Machine-learning estimates, not calculations

{"compound": "film of hexagonal Lu (10-11) on orthorhombic Nb2B3 (010)", "method": "estimated r2SCAN+rVV10", "work of separation [J/m^2]": 4.09}
{"compound": "film of orthorhombic Ti3B4 (001) on orthorhombic Sr3SiO (010)", "method": "estimated r2SCAN+rVV10", "remark": "this method failed a lab check: work of separation", "work of separation [J/m^2]": 1.14}